compound & space group & case & functional & remark & result \\
\hline
amorphous Ti53N27Nb20 oxide & - & - & ML-r²SCAN+rVV10 & a learned potential made the glass & density 4.0 g/cm³ \\
monolayer ZrNCl on TaN(110) & - & - & ML-r²SCAN+rVV10 with HSE06 band edges & this method failed a lab check & electron barrier -0.2 eV \\
CuCsGeS$_{4}$ & P4$_{2}$/mnm & neutral missing copper atom, Cu-rich chemical potentials & ML-r2SCAN & - & defect formation energy 1.7 eV \\
Ba2MnGe2O7 & P-421m & (001) surface & ML-RPBE & - & adsorption energy of H by RPBE 0.6 eV \\
Ni$_{6}$ReIn$_{4}$Nb & P4$_{2}$/mcm & - & ML-r2SCAN & - & plasma frequency 3.6 eV \\
In$_{16}$Rh$_{7}$Zr$_{6}$ & Fm$\bar{3}$m & - & ML-r2SCAN & - & plasma frequency 2.3 eV \\
CuYBaS$_{3}$ & P2$_{1}$/m & - & ML-r2SCAN & - & bulk modulus 56 GPa \\
P63/mmc Ti(10-11) on Pnma Sr2Sn(001) & - & - & ML-r²SCAN+rVV10 with HSE06 band edges & this method failed a lab check & electron barrier 0.3 eV \\
Au3TaTe4 & P-43m & (211) surface & an ML model of the study of adsorption in HSE06 (starting from r²SCAN's structures) & - & adsorption energy of H by HSE06 0.4 eV \\
W$_{2}$AlCoO$_{8}$ & P$\bar{1}$ & neutral missing cobalt atom, Co-rich chemical potentials & ML-r²SCAN+U & - & defect formation energy 0.7 eV \\
CdCo$_{3}$N (100) & Pm$\bar{3}$m & - & ML-r2SCAN & - & adsorption energy of H by r2SCAN -0.5 eV \\
Zn2SiO4 & R-3 & B on Si's site & an ML model of the study of a defect (r²SCAN, against HSE06's band edges, with one trapped carrier's self-interaction removed) & further charges may be stable & defect's formation energy in mid-gap, under the growth that favours it 1.4 eV \\